These calculated values have been blurred a little, so none is exact

Task: estimate the approximate HSE06 hybrid DFT result for vanadium (V, which isn't a vacancy) on Si's site next to interstitial F in 4H-SiC (space group P63mc).
Answer: E_bind (vanadium_Si^{×} + F_i′ → (vanadium_Si-F_i)′, positive means attraction) 0.68 eV

Q: What does approximate HSE06 give for a nearest-neighbor pair of a F_i interstitial and a carbon interstitial in silicon?
A: The binding energy (positive if they attract) (between neutral defects) is 2.33 eV.

Task: estimate the approximate HSE06 result for Ta on the Hf sublattice immediately neighbouring a single S atom replacing O in monoclinic HfO2 (space group P21/c) (remark: a level of S_O–Ta_Hf may be missing).
Answer: binding energy for E_F pinned at mid-gap 0.4 eV